Machine-learning estimates, not calculations

rutile TiO$_{2}$, $\mathrm{B_{Ti}}$–$\mathrm{Co_{i}}$ center
functional: ML-estimated HSE06
binding energy (Fermi level at the host's own trapped hole's level, energy cost of separating the pair): 0.99 eV

α-SnO (space group P4/nmm), Y on Sn's site next to interstitial vanadium (V, which isn't a vacancy)
functional: ML-predicted HSE06
binding energy (neutral defects, energy cost of separating the pair): 0.05 eV

α-quartz SiO$_{2}$ (space group P3$_{2}$21), $\mathrm{Cu_{Si}}$–$\mathrm{Cu_{i}}$ center
functional: estimated HSE06
binding energy (neutral defects, energy cost of separating the pair): 7.75 eV

diamond cubic Si, $\mathrm{Pd_{Si}}$–$\mathrm{Si_{i}}$ center
functional: surrogate HSE06
binding energy ($\mathrm{Pd_{Si}}$ (q = 0) + $\mathrm{Si_{i}}$ (q = 0) -> ($\mathrm{Pd_{Si}}$-$\mathrm{Si_{i}}$) (q = 0), energy cost of separating the pair): 2.47 eV

α-GaN, $\mathrm{F_{i}}$–$\mathrm{Ga_{i}}$ center
functional: ML-estimated HSE06
binding energy ($\mathrm{F_{i}}$ (q = -1) + $\mathrm{Ga_{i}}$ (q = +3) -> ($\mathrm{F_{i}}$-$\mathrm{Ga_{i}}$) (q = +2), energy cost of separating the pair): 2.25 eV

CuAu-type In$_{0.5}$Ga$_{0.5}$As, $\mathrm{Ta_{Ga}}$–$\mathrm{V_{In}}$ center, ordered mixed crystal
functional: estimated HSE06
binding energy ($\mathrm{Ta_{Ga}}$ (q = +2) + $\mathrm{V_{In}}$ (q = -1) -> ($\mathrm{Ta_{Ga}}$-$\mathrm{V_{In}}$) (q = +1), energy cost of separating the pair): 0.84 eV

ZB InP, $\mathrm{O_{P}}$–$\mathrm{Ta_{In}}$ center
functional: ML-estimated HSE06
binding energy ($\mathrm{O_{P}}$ (q = 0) + $\mathrm{Ta_{In}}$ (q = +1) -> ($\mathrm{O_{P}}$-$\mathrm{Ta_{In}}$) (q = +1), energy cost of separating the pair): 0.75 eV

zinc-blende Si$_{0.5}$Ge$_{0.5}$, $\mathrm{B_{Ge}}$–$\mathrm{Cu_{i}}$ center, ordered mixed crystal
functional: ML-HSE06
binding energy ($\mathrm{B_{Ge}}$ (q = -1) + $\mathrm{Cu_{i}}$ (q = +1) -> ($\mathrm{B_{Ge}}$-$\mathrm{Cu_{i}}$) (q = 0), energy cost of separating the pair): 0.5 eV

sinoite (Si$_{2}$N$_{2}$O), $\mathrm{Nb_{Si}}$–$\mathrm{P_{Si}}$ center
functional: surrogate HSE06
binding energy ($\mathrm{Nb_{Si}}$ (q = -1) + $\mathrm{P_{Si}}$ (q = +1) -> ($\mathrm{Nb_{Si}}$-$\mathrm{P_{Si}}$) (q = 0), energy cost of separating the pair): 1.31 eV

polar orthorhombic HfO$_{2}$ (space group Pca2$_{1}$), $\mathrm{La_{Hf}}$–$\mathrm{W_{Hf}}$ center
functional: ML-HSE06
binding energy ($\mathrm{La_{Hf}}$ (q = -1) + $\mathrm{W_{Hf}}$ (q = -4) -> ($\mathrm{La_{Hf}}$-$\mathrm{W_{Hf}}$) (q = -5), energy cost of separating the pair): -0.12 eV

w-AlN, $\mathrm{K_{Al}}$–$\mathrm{H_{i}}$ center
functional: ML-HSE06
binding energy ($\mathrm{K_{Al}}$ (q = -1) + $\mathrm{H_{i}}$ (q = +1) -> ($\mathrm{K_{Al}}$-$\mathrm{H_{i}}$) (q = 0), energy cost of separating the pair): 2.06 eV

4H-SiC (space group P6$_{3}$mc), $\mathrm{Sn_{Si}}$–$\mathrm{Fe_{i}}$ center
functional: ML-estimated HSE06
binding energy (neutral defects, energy cost of separating the pair): 0.07 eV